# ML estimates for real and hypothetical materials (not first-principles results)

monoclinic Bi2O3(010)/hexagonal InN(11-20) heterostructure
functional: ML-r2SCAN+rVV10 with HSE06 band edges
valence-band edge of Bi2O3 above that of InN: -0.2 eV

SrO (strontium oxide) (space group Fm-3m, #225), (111)-oriented surface
functional: ML-RPBE
H adsorption energy (RPBE): -0.2 eV

Na2ZnO2 (space group P21/c)
functional: ML-DFT-r2SCAN
average LTC at 300 K excluding isotope scattering, from r2SCAN Boltzmann transport calculations: 2.8 W m-1 K-1

crystalline TaCu–a-HfO2 interface, with 2 O/nm² at the interface
functional: ML-DFT-r2SCAN
remark: a learned potential made the glass
work of separation with slabs frozen at the interface geometry: 3.4 J/m²